These calculated values have been blurred a little, so none is exact

We ran approximate HSE06 on a single Ge atom replacing Ga directly beside the Sn_Ga substitutional defect in wurtzite GaN (remark: at or just beyond a band edge in HSE06) and found that its ε(+2/0) referenced to the valence band edge is 2.54 eV.
When the Al_Mg-Ga_Mg complex in MgO (space group Fm-3m) is calculated with approximate HSE06, the E_B (neutral) is 0.8 eV.
When the C_Si-H_i complex in zinc-blende SiGe (space group F-43m) (an ordered alloy) is calculated with approximate HSE06 (remark: C_Si–H_i(-1) can rearrange into a lower defect; C_Si–H_i can rearrange into a lower defect), the transition level above valence band (0/-1) is 0.48 eV.
When Ta in place of one Hf atom beside a C atom occupying an O site in HfO2 (space group Pca21) is calculated with approximate HSE06, the E_C − ε(-1/-3) is 0.75 eV.
We ran approximate HSE06 on the La_Hf substitutional defect in the first coordination shell of substitutional Sc on the Hf site in HfZrO4 (space group Pc) (an ordered alloy) (remark: the host may rearrange around La_Hf–Sc_Hf(+1); the host may rearrange around La_Hf–Sc_Hf(0)) and found that its energy of the +1/0 transition above the valence band top is 0.77 eV.
When the V_O defect and the O monovacancy side by side in cubic Sc2O3 (space group Ia-3) is calculated with approximate HSE06, the transition level below conduction band (+2/+1) is 1.89 eV.
We ran approximate HSE06 on C at a site normally held by O adjacent to C occupying one O site in sapphire (Al2O3) (remark: a level of C_O–C_O may be missing) and found that its stabilization energy of the pair in C_O(0) + C_O(0) → C_O–C_O(0) is 3.83 eV.
When the N_C substitutional defect and one O atom in place of a host C atom on neighbouring sites in 4H-SiC is calculated with approximate HSE06, the binding energy in the neutral charge state is 0.72 eV.